Machine-learning estimates, not calculations

[estimated r²SCAN+rVV10] film of PdCu3 (100) on Cu6Sn5 (001): work of separation = 2.7 J m-2
[estimated r²SCAN+rVV10] film of Sb (0001) on YH2 (111): work of separation = 0.8 J m-2
[estimated r²SCAN+rVV10] Pnma PrScO3(100) on P63mc ZnO(11-20): work of separation = 1.6 J m-2
[estimated r²SCAN+rVV10] film of Ir (111) on Ti6O (10-10): work of separation = 5.7 J m-2
[estimated r²SCAN+rVV10] Fm-3m Al(111) on C2/m NbSb2(20-1): work of separation = 1.4 J m-2
[estimated r²SCAN+rVV10] film of LuMg (100) on CaZnF4 (001) (remark: this method failed a lab check: work of separation): work of separation = 2.6 J m-2
[estimated r²SCAN+rVV10] film of NbAs (001) on β-W (100): work of separation = 5.9 J m-2
[estimated r²SCAN+rVV10] film of ZrRu (110) on WSe2 (0001) (remark: this method failed a lab check: work of separation): work of separation = 1.2 J m-2
[estimated r²SCAN+rVV10] film of Cu2CdSnTe4 (001) on Cs2HgO2 (001): work of separation = 0.3 J m-2
[estimated r²SCAN+rVV10] film of tetragonal YSi2 (103) on Tm (0001): work of separation = 2.7 J m-2
[estimated r²SCAN+rVV10] film of Cu2CdSiS4 (010) on YI3 (0001): work of separation = 0.2 J m-2
[estimated r²SCAN+rVV10] Fm-3m Pt(100) on F-43m GaAs(111)B (remark: this method failed a lab check: work of separation): work of separation = 3.1 J m-2
[estimated r²SCAN+rVV10] Ir (111) in contact with Si-terminated RuSi (111) (caesium chloride structure) (remark: this method has passed no lab check, and failed one on pairs that react): work of separation = 4.3 J m-2
[estimated r²SCAN+rVV10] film of NiSi2 (111) on ZrTe (11-20): work of separation = 1.9 J m-2
[estimated r²SCAN+rVV10] Fm-3m Cu(111) on R-3 BiI3(0001) (remark: this method failed a lab check: work of separation): work of separation = 0.6 J m-2
[estimated r²SCAN+rVV10] film of MgPd (110) on W2C (101): work of separation = 3.1 J m-2
[estimated r²SCAN+rVV10] F-43m BeS(110) on Pnnm In4Se3(010): work of separation = 0.2 J m-2
[estimated r²SCAN+rVV10] film of hexagonal C (0001) on V (110): work of separation = 2 J m-2
[estimated r²SCAN+rVV10] film of V3B2 (110) on FePt (101): work of separation = 4.8 J m-2
[estimated r²SCAN+rVV10] film of Se (10-10) on TiS2 (0001): work of separation = 0.3 J m-2
[estimated r²SCAN+rVV10] film of TaNi2 (001) on Pt2Si (101): work of separation = 3.6 J m-2
[estimated r²SCAN+rVV10] film of PdCoO2 (01-12) on hexagonal NbN (10-11): work of separation = 3.5 J m-2
[estimated r²SCAN+rVV10] film of Zr (10-10) on RbAlF4 (001) (remark: this method failed a lab check: work of separation): work of separation = 0.2 J m-2
[estimated r²SCAN+rVV10] film of Si (111) on SnSb2Te4 (0001): work of separation = 1 J m-2